| compound | space group | system | functional | remark | result |
|---|---|---|---|---|---|
| Ca<sub>4</sub>La<sub>5</sub>YNi<sub>4</sub> | I4/mmm | (114) slab | ML-r2SCAN | - | surface energy 0.67 J/m² |
| Ag3(AsFe6)Fe6 | Im-3m | - | ML-r2SCAN | - | shear modulus 46.6 GPa |
| Ta<sub>3</sub>Nb<sub>2</sub>Al | Cmmm | - | ML-r2SCAN | - | estimated energy band gap 0.00 eV |
| Rb<sub>2</sub>NaZn<sub>2</sub>H<sub>5</sub>C<sub>4</sub>O<sub>14</sub> | P2<sub>1</sub>/c | - | ML-r2SCAN+rVV10 | - | conduction-band effective mass 0.63 mₑ |
| NiSc<sub>2</sub>O<sub>4</sub> | Fd-3m | Ni<sub>Sc</sub>, growth conditions most conducive to defect formation | ML-r2SCAN with HSE06 band edges | further charges may be stable | energy of defect formation with the Fermi level at the gap centre -0.05 eV |
| In<sub>0.4375</sub>Al<sub>0.0625</sub>Ga<sub>0.5</sub>As/InP heterostructure (substrate: InP(110)) | - | - | ML-HSE06+SOC | this method failed a lab check | CBO (InP relative to In<sub>0.4375</sub>Al<sub>0.0625</sub>Ga<sub>0.5</sub>As) 0.23 eV |
| Li<sub>2</sub>MnAl<sub>5</sub>Cu<sub>3</sub>S<sub>12</sub> | P-43m | - | ML-r2SCAN | - | hole effective mass m<sub>h</sub>* 4.8 mₑ |
| Li<sub>2</sub>Ce<sub>2</sub>CoSb<sub>3</sub>O<sub>14</sub> | P2<sub>1</sub>/c | - | ML-r2SCAN+U | - | heat of formation -2.25 eV/atom |
| Mn5CoGa2 | P-4m2 | (210) surface | an ML model of the study of adsorption in HSE06+D4 (starting from r2SCAN's structures) | - | carbon adsorption energy E<sub>ads</sub> at the HSE06-D4 level 1.66 eV |
| a-As<sub>14</sub>Sb<sub>26</sub>Se<sub>33</sub>S<sub>27</sub> | - | - | ML-r2SCAN with HSE06's shift | a learned potential made the glass; this method failed a lab check | estimated Tauc band gap 1.57 eV |
| CsLuZnS3 | Cmcm | - | ML-r2SCAN+rVV10 | - | conduction-band effective mass 0.62 mₑ |
| Al<sub>2</sub>O<sub>3</sub> | R-3c | (0001) slab | ML-RPBE | - | energy of hydrogen adsorption with the revised Perdew–Burke–Ernzerhof (RPBE) functional 1.40 eV |
| MgPbCl<sub>3</sub>F<sub>3</sub> | R-3 | - | ML-HSE06 | - | estimated energy band gap 2.89 eV |
| P | P-1 | Co<sub>P</sub> | ML-HSE06 | further charges may be stable | charge-state transition level (+/0) referenced to the VBM 0.12 eV |
| Sr<sub>8</sub>Ge<sub>7</sub>Te<sub>2</sub>O<sub>20</sub> | R-3 | - | ML-r2SCAN | - | conduction-band effective mass 0.43 mₑ |
| crystalline Zr<sub>3</sub>MoC<sub>4</sub>/ZrO<sub>2</sub> | - | - | ML-r2SCAN | a learned potential made the glass | unrelaxed W<sub>ad</sub> 2.07 J/m² |
| 1L WSSe (Se side down)/NiAl(110) interface | - | - | ML-r2SCAN+rVV10 with HSE06 band edges | this method failed a lab check | barrier height Φ<sub>Bn</sub> 1.08 eV |
| NbV<sub>3</sub>O<sub>10</sub> | Pc | - | ML-r2SCAN | - | directionally averaged lattice thermal conductivity κ<sub>l</sub> at room temperature for a monoisotopic composition (Peierls–Boltzmann equation, r2SCAN) 2.72 W/mK |
| HoVB4 | Cmmm | (151) surface | ML-r2SCAN | - | electron work function 3.91 eV |
| AuY2AgTe4 | P-4 | - | ML-HSE06 | - | estimated energy band gap 1.26 eV |
| Gd<sub>2</sub>RuSe<sub>6</sub> | P2<sub>1</sub>2<sub>1</sub>2<sub>1</sub> | (010) slab, from the bulk band edges | ML-r2SCAN | - | ionization potential 5.22 eV |
| Sr3PdO5 | P-4 | - | ML-r2SCAN | - | directionally averaged lattice thermal conductivity κ<sub>l</sub> at room temperature for a monoisotopic composition (Peierls–Boltzmann equation, r2SCAN) 2.16 W/mK |
| Mg<sub>2</sub>FeRu(P<sub>2</sub>O<sub>7</sub>)<sub>2</sub> | P-1 | - | ML-r2SCAN+rVV10 | - | heat of formation -2.34 eV/atom |
| Zr<sub>3</sub>SeO<sub>8</sub> | P-1 | Va<sub>O</sub><sup>×</sup>, oxygen chemical potential at its upper limit | ML-r2SCAN | - | defect formation energy 3.09 eV |
| YCu<sub>2</sub> on GaAs(110) | - | - | ML-r2SCAN with HSE06 band edges | this method failed a lab check | barrier height Φ<sub>Bn</sub> 0.48 eV |
| CuS on Si(110), with Cl segregation | - | - | ML-r2SCAN | - | interfacial energy per unit area (γ<sub>int</sub>) -0.01 J/m² |
| Sn<sub>50</sub>Ga<sub>28</sub>Si<sub>22</sub> amorphous alloy | - | - | ML-r2SCAN | a learned potential made the glass | static dielectric constant ε<sub>0</sub> 22.8 |
| Tl2Ba2Pb2Mg3Ge4O16 | I-42d | temperature: 300 | ML-r2SCAN | - | directionally averaged lattice thermal conductivity κ<sub>l</sub> at room temperature for a monoisotopic composition (Peierls–Boltzmann equation, r2SCAN) 0.71 W/mK |
| AlNbO4 | Pnc2 | - | ML-r2SCAN | - | conduction-band effective mass 3.1 mₑ |
| tetragonal BaTiO<sub>3</sub>(100) grown on BiSF(001) (P4/nmm) | - | - | ML-r2SCAN+rVV10 with HSE06 band edges | - | VBO (BaTiO<sub>3</sub> relative to BiSF) -0.22 eV |
| In0.1875Al0.125Ga0.6875P/Al0.125Ga0.875As0.5625Sb0.4375 on InP0.5625Sb0.4375(110) | - | - | ML-HSE06+SOC | this method failed a lab check | CBO (Al<sub>0.125</sub>Ga<sub>0.875</sub>As<sub>0.5625</sub>Sb<sub>0.4375</sub> relative to In<sub>0.1875</sub>Al<sub>0.125</sub>Ga<sub>0.6875</sub>P) 0.13 eV |
| In0.5625Al0.4375As/Si0.15625Ge0.84375 on GaAs(110) | - | - | ML-HSE06+SOC | this method failed a lab check | VBO (In<sub>0.5625</sub>Al<sub>0.4375</sub>As relative to Si<sub>0.15625</sub>Ge<sub>0.84375</sub>) -0.48 eV |